# Neural-network predictions for real and hypothetical materials

crystal  space group  case  theory  result
titanium selenide Ti$_{3}$Se$_{2}$  No. 194  -  ML-r²SCAN+D4  elastic modulus (E) 178 GPa
mercury beryllium sulfide Hg$_{3}$BeS$_{4}$  No. 215  -  ML-r²SCAN+rVV10 shifted to the HSE06 gap  lowest photon energy with direct absorption coefficient α$_{dir}$ ≥ 10 μm⁻¹ 2.72 eV
Y$_{2}$Mg$_{2}$Bi intermetallic  No. 65  -  ML-r²SCAN  interband imaginary permittivity ε″ at 1 eV 25.1
silver iron indium selenide Ag$_{2}$FeInSe$_{4}$  No. 82  calculated at 300 K  ML-r²SCAN  100 × κ$_{C}$/(κ$_{P}$ + κ$_{C}$) 22.8